Estimated by a model fitted to DFT

Formula	Symmetry	Case	Theory	Result
β-Si3N4	-	Fe on Si's site next to a vacancy of N	estimated HSE06	binding energy in the neutral charge state 3.83 eV
beta-Ga2O3	C2/m	nearest-neighbor pair of Na in place of one Ga atom and C on the O site	ML-estimated HSE06	reaction energy gain for C_O(+1) + Na_Ga(-2) → C_O–Na_Ga(-1) 1.37 eV
diamond	-	substitutional nitrogen on the carbon sublattice paired with a K_i interstitial	ML-estimated HSE06	pair binding energy for a Fermi level at the conduction band's bottom 2.66 eV
anatase TiO2	-	Al replacing a Ti atom next to Sc on the Ti site	estimated HSE06	energy released by the reaction Al_Ti(-1) + Sc_Ti(-1) → Al_Ti–Sc_Ti(-2) -0.09 eV
crystalline InGaZnO4, with Ga and Zn ordered in rows	-	Ba_In substitutional defect and the O vacancy side by side	ML-predicted HSE06	binding energy of the pair in charge state +1 1.2 eV
bixbyite In2O3	-	O interstitial beside a Mn interstitial	surrogate HSE06	binding energy (positive if they attract) (Fermi level at the host's own trapped hole's level) -1.1 eV
rhombohedral LaAlO3	-	nearest-neighbor pair of Ta substituting for La and Ca in place of one La atom	ML-predicted HSE06	equilibrium binding energy at the valence band's top 0.14 eV
Hf0.5Zr0.5O2 in hafnia's polar orthorhombic form, with Hf and Zr in alternate (001) planes	-	nearest-neighbour configuration of substitutional Sr on the Hf site and the Ag-on-Zr substitution	ML-predicted HSE06	binding energy with pair and constituents neutral 1.06 eV
silicon	-	defect pair of a copper interstitial defect and a substitutional vanadium atom	ML-predicted HSE06	binding energy (positive if they attract) (vanadium_Si(+1) + Cu_i(+1) → vanadium_Si–Cu_i(+2)) 0.03 eV
bulk 2H-WS2	-	complex of Ga substituting for W and a Ge atom occupying a W site	ML-HSE06	binding energy (attraction positive) for Ga_W(0) + Ge_W(0) → Ga_W–Ge_W(0) 0.15 eV
quartz (SiO2)	P3221	Be_i-Li_i pair	surrogate HSE06	complex binding energy with E_F at mid-gap -1.38 eV
wurtzite ZnO	P63mc	Cd on Zn's site next to interstitial H	ML-estimated HSE06	binding energy of the +1 complex 0.23 eV
wurtzite GaN	P63mc	Zn on Ga's site next to interstitial vanadium (V, which isn't a vacancy)	ML-predicted HSE	binding energy E<sub>b</sub> ((Zn<sub>Ga</sub>-vanadium<sub>i</sub>)<sup>2+</sup> formed from Zn<sub>Ga</sub><sup>1-</sup> + vanadium<sub>i</sub><sup>3+</sup>, energy released on pairing) 2.1 eV
4H-SiC	P63mc	Ti-on-Si substitution and one Li atom in an interstitial position on neighbouring sites	ML-HSE06	E_B (neutral) 1.26 eV
quartz-type GeO2	-	first-neighbour pair formed by Sr occupying one Ge site and Ca occupying one Ge site	ML-HSE06	binding energy (positive if they attract) (Fermi level at mid-gap) 1.46 eV
h-BN	-	N_B-Cr_i complex	ML-HSE06	neutral-state association energy 3.71 eV
monoclinic HfO2	-	nearest-neighbour configuration of Se occupying one O site and an extra O atom between lattice sites	surrogate HSE06	energy released by the reaction Se_O(+4) + O_i(+2) → Se_O–O_i(+6) 1.86 eV
bromellite (BeO)	-	In on Be's site next to interstitial F	ML-estimated HSE06	binding energy evaluated at the valence band's top -0.58 eV
hexagonal La2O3	-	first-neighbour pair formed by one Sn atom in place of a host La atom and a vacancy on the O sublattice	estimated HSE06	defect-pair binding energy for Sn_La(+1) + v_O(+2) → Sn_La–v_O(+3) 0.29 eV
zircon, ZrSiO4	-	N_O-Cl_i pair	ML-HSE06	complex binding energy for total charge +1 1.14 eV
bixbyite Y2O3	-	Hf at a site normally held by Y as a nearest neighbour of Cl on the O sublattice	ML-estimated HSE06	binding energy of the -1 complex 0.71 eV
zinc-blende CdTe	-	Ca_Cd-Ca_Cd pair	ML-HSE06	fixed-charge binding energy for Ca_Cd(0) + Ca_Cd(0) → Ca_Cd–Ca_Cd(0) -0.02 eV
baddeleyite (ZrO2)	-	vacancy of Zr next to interstitial Cr	ML-HSE06	charge-conserving binding energy for v_Zr(-4) + Cr_i(+1) → v_Zr–Cr_i(-3) 2.8 eV
B1 MgO	-	interstitial Mn atom with one Ti atom in place of a host Mg atom as its nearest neighbour	ML-HSE06	binding energy (positive if they attract) (Ti_Mg(0) + Mn_i(-1) → Ti_Mg–Mn_i(-1)) 0.76 eV
zinc-blende SiGe	F-43m	N_Ge substitution beside Ga at a Si site, an ordered alloy	ML-HSE06	binding energy for Ga_Si(-1) + N_Ge(0) → Ga_Si–N_Ge(-1) 0.55 eV
2H-WSe2	-	one In atom in place of a host W atom adjacent to substitutional Sr on the W site	ML-predicted HSE06	binding energy at E_F = mid-gap 0.43 eV
orthorhombic Si2N2O	-	Al on Si's site next to Zn on Si's site	surrogate HSE06	binding energy (positive if they attract) (between neutral defects) 0.66 eV
bulk 2H-MoS2	-	Fe at an interstitial site immediately neighbouring the Mn interstitial	surrogate HSE06	binding energy (positive if they attract) (between neutral defects) 0.47 eV
hafnon, HfSiO4	-	nearest-neighbor pair of a nitrogen atom occupying an oxygen site and silver replacing a silicon atom	surrogate HSE06	binding energy of the +1 complex 3.99 eV
alpha-SnO	P4/nmm	Mo on Sn's site next to Sr on Sn's site	ML-predicted HSE06	binding energy at E_F = mid-gap 0.02 eV
wurtzite AlN	-	Fe_Al-Zn_Al pair	surrogate HSE06	pair binding energy for a Fermi level at mid-gap 0.09 eV
zinc-blende BAs	-	As_B-Zr_B complex	estimated HSE06	binding energy (attraction positive) for As_B(+2) + Zr_B(+1) → As_B–Zr_B(+3) -0.76 eV